Estimates, from a fitted model

ML-estimated total thermal conductivity [W/(cm K)]:
K2PdSe2 is 0.0168
Pr(HF)(BF4)2F is 0.0161
NbVSe5 (space group P21/m) is 0.0145
SrCd2HgS4 is 0.0086
Ti1.007S1.3Se0.7 is 0.0369
LaTlTe4 is 0.0136
Zr3Sc4O10 is 0.078
RbAlSi3O8 is 0.0220
RbZnAs is 0.0317
RbHoTiMn3O10 is 0.0202
Ba8Sn6.95Ge39.05 is 0.050
Zn0.3Fe0.7S is 0.0405
KSc0.08Bi0.92O2 is 0.0113
Ca1.008Mg0.984Mn0.0029Fe0.005Co0.0002C2O6 is 0.057
Sn3NiSe4 is 0.0096
CoMn2O5 is 0.0485
Ge0.89Mn0.11S is 0.0138
Sb0.1As0.9 is 0.0181
Tm3Sb6Te9AsS3 is 0.0055
Si0.6As0.4 is 0.103
Sr3GaS4Br is 0.0107
CuH4SeO6 is 0.0223
BaKSF is 0.0203
Pr0.98Sb0.81Te1.11Se0.1 is 0.075